Machine-learning estimates, not calculations

According to ML-predicted r²SCAN+rVV10, ScPt(110)/NiSi2(111) has a work per unit area to separate the interface into two free surfaces of 2.85 J m⁻².

According to ML-predicted r²SCAN+rVV10, Im-3m Cs(100) on P63mc GaN(10-10) (remark: this method failed a lab check: work of separation) has a work per unit area to separate the interface into two free surfaces of 0.83 J m⁻².

According to ML-predicted r²SCAN+rVV10, NbSb2(10-1)/NbSe3(001) has a work per unit area to separate the interface into two free surfaces of 0.49 J m⁻².

At the ML-predicted r²SCAN+rVV10 level, NbIr(100)/NaErS2(0001) (remark: this method failed a lab check: work of separation) shows a work per unit area to separate the interface into two free surfaces of 1.4 J m⁻².

According to ML-predicted r²SCAN+rVV10, hexagonal CdS(10-10)/KZnF3(100) has a work per unit area to separate the interface into two free surfaces of 0.63 J m⁻².

According to ML-predicted r²SCAN+rVV10, InS(100)/AgIn5Se8(001) has a work per unit area to separate the interface into two free surfaces of 0.16 J m⁻².

According to ML-predicted r²SCAN+rVV10, Fm-3m Pb(111) on I41md NbP(001) has a work per unit area to separate the interface into two free surfaces of 2.55 J m⁻².

According to ML-predicted r²SCAN+rVV10, CuAu(110)/SrS2(112) (remark: this method failed a lab check: work of separation) has a work per unit area to separate the interface into two free surfaces of 1.16 J m⁻².